{"compound": "CaZn14Hf", "space_group": "P4/mmm", "method": "ML-DFT-r2SCAN", "permittivity at 633 nm (ε1)": -18}
{"compound": "Al2PtIr", "space_group": "Pmc21, orthorhombic", "method": "ML-DFT-r2SCAN", "permittivity at 633 nm (ε1)": 3}
{"compound": "Zr8As2Se", "space_group": "C2/m", "method": "ML-DFT-r2SCAN", "permittivity at 633 nm (ε1)": 1}
{"compound": "Sr2Au6InAl", "space_group": "C2/m, monoclinic", "method": "ML-DFT-r2SCAN", "permittivity at 633 nm (ε1)": -11}
{"compound": "ScCr3NiGeS8", "space_group": "Cm, monoclinic", "method": "ML-DFT-r2SCAN", "permittivity at 633 nm (ε1)": 9}
{"compound": "Ga2Sn3Sb2", "space_group": "Pnnm", "method": "ML-r2SCAN+rVV10", "permittivity at 633 nm (ε1)": -19}
{"compound": "Sr2Rh5GaB2", "space_group": "P4/mbm, tetragonal", "method": "ML-DFT-r2SCAN", "permittivity at 633 nm (ε1)": 2}
{"compound": "Ca3Rh2Cu2Fe4", "space_group": "Immm, orthorhombic", "method": "ML-DFT-r2SCAN", "permittivity at 633 nm (ε1)": -2}
{"compound": "Ni4TeIn2", "space_group": "Cmmm, orthorhombic", "method": "ML-DFT-r2SCAN", "permittivity at 633 nm (ε1)": -4}
{"compound": "LiYbBi", "space_group": "Pnma, orthorhombic", "method": "ML-r2SCAN+rVV10", "permittivity at 633 nm (ε1)": 13}
{"compound": "Hf10Si7", "space_group": "P-31m, trigonal", "method": "ML-DFT-r2SCAN", "permittivity at 633 nm (ε1)": 5}
{"compound": "Sc16Mo24Pt15Rh5", "space_group": "P-3m1, trigonal", "method": "ML-DFT-r2SCAN", "permittivity at 633 nm (ε1)": -2}